Properties predicted by machine learning for known or invented materials (not calculations):

We ran ML-r2SCAN+U on the (102) Cu₂SiO₄ surface (space group P4₂/mcm) and found that its IP is 6.54 eV.
We ran ML-r2SCAN+rVV10 on the (101̄) Li₃Y₂BiSe₆ surface (space group C2/m) and found that its IP is 5.34 eV.
We ran ML-DFT-r2SCAN on the (010) Ca₂HfO₄ surface (space group Pnma) and found that its IP is 5.11 eV.
When the (101) surface of Ba4CdCo2AsF13 (space group P4/nmm) is calculated with ML-r2SCAN+rVV10, the IP is 4.29 eV.
When the (010) Zn₂GaAsN₄ surface (space group Pmn2₁) is calculated with ML-DFT-r2SCAN, the IP is 5.49 eV.
When the (010) facet of strontium dialuminate (SrAl₄O₇) (space group C2/c) is calculated with ML-DFT-r2SCAN, the IP is 5.73 eV.
When the (10-10) surface of MoN2 (space group P6422) is calculated with ML-DFT-r2SCAN, the IP is 5.74 eV.
We ran ML-DFT-r2SCAN on the (101̄7) Ba₄HfO₆ surface (space group R3̄c) and found that its IP is 3.16 eV.